Machine-learning estimates, not calculations

[ML-r2SCAN+rVV10] ZrSi₂(021)/Co₂MnGa(110) interface: interface separation energy = 3.4 J/m²
[ML-r2SCAN+rVV10] Hf₃AlN(001)/MoSe₂(0001) interface (remark: this method failed a lab check: work of separation): interface separation energy = 1.3 J/m²
[ML-r2SCAN+rVV10] P63/mmc BaAgP(11-20) on Fm-3m Li3Sb(111): interface separation energy = 0.9 J/m²
[ML-r2SCAN+rVV10] NbAs(001)/Mo(100) interface: interface separation energy = 4.5 J/m²
[ML-r2SCAN+rVV10] TbMg(100)/NbSb₂(20-1) interface: interface separation energy = 2.6 J/m²
[ML-r2SCAN+rVV10] YH₂(110)/PbSb₂O₆(10-11) interface (remark: this method failed a lab check: work of separation): interface separation energy = 2.6 J/m²
[ML-r2SCAN+rVV10] P4/mmm NbRu(110) on Cmcm BaPdS2(010) (remark: this method failed a lab check: work of separation): interface separation energy = 2.3 J/m²
[ML-r2SCAN+rVV10] Pm-3m RuAl(100) on Pm-3m Na3OCl(100) (remark: this method failed a lab check: work of separation): interface separation energy = 2 J/m²
[ML-r2SCAN+rVV10] P63/m Sr3GaN3(0001) on C2/c MgGeO3(11-1): interface separation energy = 1.7 J/m²
[ML-r2SCAN+rVV10] CoAl(110)/ferroelectric orthorhombic HfO₂(110) interface (remark: this method failed a lab check: work of separation): interface separation energy = 1.9 J/m²
[ML-r2SCAN+rVV10] P63/mmc Ti2AlC(0001) on C2/m BiS2(110) (remark: this method failed a lab check: work of separation): interface separation energy = 4.1 J/m²
[ML-r2SCAN+rVV10] MgAl₂O₄(110)/Ca₃WO₆(10-1) interface: interface separation energy = 2.4 J/m²
[ML-r2SCAN+rVV10] ThRh₃(111)/Cu(110) interface: interface separation energy = 3.4 J/m²
[ML-r2SCAN+rVV10] MoP(0001)/Cu₂ZnSiS₄(010) interface (remark: this method failed a lab check: work of separation): interface separation energy = 2.1 J/m²
[ML-r2SCAN+rVV10] Hf(0001) on ZnAl2O4(001) (spinel structure) (remark: this method failed a lab check: a work of adhesion's change between two substrates): work of interfacial separation per unit area = 1.7 J/m²
[ML-r2SCAN+rVV10] MoP(0001)/Ba₅Nb₄O₁₅(0001) interface (remark: this method failed a lab check: work of separation): interface separation energy = 1.5 J/m²
[ML-r2SCAN+rVV10] Cs(100)/TbZn(111) interface: interface separation energy = 0.8 J/m²
[ML-r2SCAN+rVV10] tetragonal YSi₂(101)/CrO₂(100) interface: interface separation energy = 2.6 J/m²
[ML-r2SCAN+rVV10] YGa₂(10-11)/Nb₃Au(100) interface: interface separation energy = 3.1 J/m²
[ML-r2SCAN+rVV10] P4/nmm LaCuOS(001) on Ibam SiS2(110): interface separation energy = 0.5 J/m²
[ML-r2SCAN+rVV10] TmTl(110)/TiTc(110) interface: interface separation energy = 3 J/m²
[ML-r2SCAN+rVV10] Cd(0001)/Ti₃AlC(100) interface: interface separation energy = 1.8 J/m²
[ML-r2SCAN+rVV10] LaSb(100)/VB(010) interface: interface separation energy = 2.2 J/m²
[ML-r2SCAN+rVV10] TiW(100) [bcc (100)]/SnS₂(0001) interface (remark: this method failed a lab check: work of separation): interface separation energy = 4.2 J/m²
[ML-r2SCAN+rVV10] TmAu(111)/Ti₂InN(0001) interface: interface separation energy = 3.1 J/m²
[ML-r2SCAN+rVV10] PtS₂(0001)/cubic GaN(111)A interface: interface separation energy = 1.5 J/m²
[ML-r2SCAN+rVV10] Nb₆C₅(11-1)/NiAs(10-11) interface: interface separation energy = 3.3 J/m²
[ML-r2SCAN+rVV10] Rb₂Te(111)/tetragonal HfO₂(101) interface: interface separation energy = 0.3 J/m²
[ML-r2SCAN+rVV10] Ta₄AlC₃(0001)/Ba₃P₄(010) interface (remark: this method failed a lab check: work of separation): interface separation energy = 2.1 J/m²
[ML-r2SCAN+rVV10] Mg(0001)/FeBO₃(0001) interface (remark: this method failed a lab check: work of separation): interface separation energy = 2.1 J/m²
[ML-r2SCAN+rVV10] TlInSe₂(100)/InSe(0001) (P-6m2) interface: interface separation energy = 0.2 J/m²
[ML-r2SCAN+rVV10] GaAs(110)/KNbO₃(010) interface: interface separation energy = 1 J/m²